Machine-learning estimates, not calculations

When P63/mmc Ti(0001) on Pm-3m HoMg(100) is calculated with ML-predicted r2SCAN+rVV10, the interface separation energy is 2.81 J m⁻².
We ran ML-predicted r2SCAN+rVV10 on C2/m Ni3Sn4(100) on P63/mmc PdTe(10-11) and found that its interface separation energy is 1.8 J m⁻².
We ran ML-predicted r2SCAN+rVV10 on ThIr$_{5}$ (10-10)/Ru (10-10) and found that its interface separation energy is 5.76 J m⁻².
When Fe (110)/Ru$_{7}$B$_{3}$ (11-20) is calculated with ML-predicted r2SCAN+rVV10, the interface separation energy is 5.13 J m⁻².
When Pb(001) on NbB(111) (CrB structure) is calculated with ML-predicted r2SCAN+rVV10 (remark: this method has passed no lab check, and failed one on pairs that react), the work of interfacial separation per unit area is 1.8 J m⁻².
When ZrPtGe (001)/LiPb (11-20) is calculated with ML-predicted r2SCAN+rVV10, the interface separation energy is 1.85 J m⁻².
We ran ML-predicted r2SCAN+rVV10 on I-42m Cu2ZnGeSe4(001) on P4/nmm TmOI(001) and found that its interface separation energy is 0.43 J m⁻².
We ran ML-predicted r2SCAN+rVV10 on a Nb (110)/Na$_{2}$O (111) (antifluorite structure) stack (remark: this method failed a lab check: a work of adhesion's change between two substrates) and found that its work of interfacial separation per unit area is 0.41 J m⁻².
We ran ML-predicted r2SCAN+rVV10 on Fm-3m KH(110) on I-42d ZnGeP2(101) and found that its interface separation energy is 1.13 J m⁻².
When NbIr (100)/Sr$_{2}$NI (10-14) is calculated with ML-predicted r2SCAN+rVV10 (remark: this method failed a lab check: work of separation), the interface separation energy is 1.75 J m⁻².
When Ta$_{4}$N$_{5}$ (100)/Ag$_{2}$GeS$_{3}$ (100) is calculated with ML-predicted r2SCAN+rVV10 (remark: this method failed a lab check: work of separation), the interface separation energy is 1.87 J m⁻².
When HfSi$_{2}$ (010)/ZnIn$_{2}$Se$_{4}$ (100) is calculated with ML-predicted r2SCAN+rVV10 (remark: this method failed a lab check: work of separation), the interface separation energy is 1.32 J m⁻².
We ran ML-predicted r2SCAN+rVV10 on SrGa$_{4}$ (103)/FeRh (110) and found that its interface separation energy is 2.43 J m⁻².
When ScRh$_{3}$ (111)/Ti$_{5}$Al$_{2}$C$_{3}$ (0001) is calculated with ML-predicted r2SCAN+rVV10, the interface separation energy is 4.96 J m⁻².
When Fm-3m Pt(100) on Cmcm ScSi(010) is calculated with ML-predicted r2SCAN+rVV10, the interface separation energy is 4.62 J m⁻².
When Pm-3m Po(100) on R-3m RbPrSe2(10-11) is calculated with ML-predicted r2SCAN+rVV10 (remark: this method failed a lab check: work of separation), the interface separation energy is 0.34 J m⁻².